# Output of a DFT surrogate for known or invented materials (not calculations)

Formula, Symmetry, System, Method, ΔEf [eV]
monoclinic Ho4N2Se3, C2/m, "neutral vacant Se site, Se-rich chemical potentials", ML-r2SCAN meta-GGA, 4.57
Ca5Nb4O15, P-3m1, "neutral Ca vacancy, Ca-rich", ML-r2SCAN meta-GGA, 9.27